Machine-learning estimates, not calculations

[estimated DFT-HSE06] ZB gallium(III) arsenide, Cl–F defect pair (Cl_i–F_i): binding energy (isolated defects minus complex) for Fermi level at the valence band maximum = 0.43 eV
[surrogate DFT-HSE06] ordered zinc-blende GeSi (F-43m, #216), migration of the Ag interstitial, q = 0: migration barrier = 0.55 eV
[ML-DFT-HSE06] ferroelectric orthorhombic hafnia, Ta–Mn defect pair (Ta_Hf–Mn_i): binding energy (isolated defects minus complex) for Ta_Hf^{+1} + Mn_i^{+2} ⇌ (Ta_Hf–Mn_i)^{+3} = -0.13 eV
[surrogate DFT-HSE06] ordered ferroelectric HZO (Pc, #7), migration of the Ca interstitial, q = +2: migration barrier = 2.12 eV
[surrogate DFT-HSE06] garnet Y3Al5O12 (Ia-3d, #230), migration of the In interstitial, q = +3: migration barrier = 1.07 eV
[estimated DFT-HSE06] silicon-I, Ga–P defect pair (Ga_Si–P_Si): binding energy (isolated defects minus complex) for Ga_Si^{-1} + P_Si^{+1} ⇌ (Ga_Si–P_Si)^{0} = 0.78 eV
[ML-predicted DFT-HSE06] B3 aluminum arsenide, Ca–Hf defect pair (Ca_Al–Hf_Al): binding energy (isolated defects minus complex) for neutral defects = 2.11 eV
[ML-estimated DFT-HSE06] alpha-aluminum oxide (R-3c, #167), Sc–Al defect pair (Sc_Al–Al_i) (remark: shallow levels aren't counted): (+2/+3) charge transition level above the VBM = 5.44 eV
[ML-estimated DFT-r2SCAN] zircon-type ZrSiO4 (I41/amd, #141), migration of the Re interstitial, q = +1: migration barrier = 1.39 eV
[estimated DFT-HSE06] wurtzite gallium(III) nitride (P63mc, #186), Cd–Zn defect pair (Cd_Ga–Zn_Ga): binding energy (isolated defects minus complex) for Cd_Ga^{+1} + Zn_Ga^{0} ⇌ (Cd_Ga–Zn_Ga)^{+1} = 0.43 eV
[estimated DFT-HSE06] IGZO (InGaZnO4) (P2/m, #10), La–F defect pair (La_Zn–F_i), ordered alloy structure (remark: shallow levels aren't counted): (0/+1) charge transition level above the VBM = 0.53 eV
[estimated DFT-HSE06] wurtzite AlN (P63mc), Hf on Al's site next to interstitial Be (remark: shallow levels aren't counted): (-1/0) charge transition level above the VBM = 5.28 eV
[surrogate DFT-r2SCAN] bixbyite yttria (Ia-3, #206), migration of the Cu interstitial, q = +2: migration barrier = 0.89 eV
[estimated DFT-HSE06] rutile SnO2 (P42/mnm), Si on Sn's site next to a vacancy of O (remark: shallow levels aren't counted): (+1/+2) charge transition level above the VBM = 2.79 eV
[ML-predicted DFT-HSE06] alpha-quartz silicon dioxide (P3221, #154), Ca–P defect pair (Ca_Si–P_O): binding energy (isolated defects minus complex) for Fermi level at the conduction band minimum = -1.06 eV
[ML-DFT-HSE06] monoclinic zirconium dioxide (P21/c, #14), Ga–Mg defect pair (Ga_O–Mg_Zr) (remark: shallow levels aren't counted): (-1/+1) charge transition level below the CBM = 1.85 eV
[ML-predicted DFT-r2SCAN] rock-salt zirconium mononitride (Fm-3m, #225), vacancy-assisted diffusion of substitutional In on Zr sites: migration barrier = 3.86 eV
[ML-DFT-HSE06] β-silicon nitride, Na–Te defect pair (Na_Si–Te_N) (remark: shallow levels aren't counted): (0/+1) charge transition level above the VBM = 1.21 eV
[ML-predicted DFT-HSE06] alpha-germanium, vacancy–K defect pair (V_Ge–K_i) (remark: shallow levels aren't counted): (-3/-2) charge transition level below the CBM = 0.25 eV
[ML-estimated DFT-HSE06] zircon-type hafnium orthosilicate, B–Mg defect pair (B_Hf–Mg_Si): binding energy (isolated defects minus complex) for neutral defects = 2.09 eV
[ML-predicted DFT-HSE06] rutile germania (P42/mnm, #136), Al–Nb defect pair (Al_Ge–Nb_Ge): binding energy (isolated defects minus complex) for Al_Ge^{-1} + Nb_Ge^{+1} ⇌ (Al_Ge–Nb_Ge)^{0} = 0.5 eV
[estimated DFT-HSE06] 2H-WS2 (P63/mmc), As on S's site next to Ti on W's site: binding energy (isolated defects minus complex) for As_S^{-1} + Ti_W^{-2} ⇌ (As_S–Ti_W)^{-3} = -1.3 eV
[surrogate DFT-HSE06] β-gallium(III) oxide (C2/m, #12), Ca–Sn defect pair (Ca_Ga–Sn_Ga): binding energy (isolated defects minus complex) for Ca_Ga^{-1} + Sn_Ga^{+1} ⇌ (Ca_Ga–Sn_Ga)^{0} = 0.42 eV
[surrogate DFT-HSE06] periclase (magnesia), Sc–Li defect pair (Sc_Mg–Li_i): binding energy (isolated defects minus complex) for neutral defects = 0.55 eV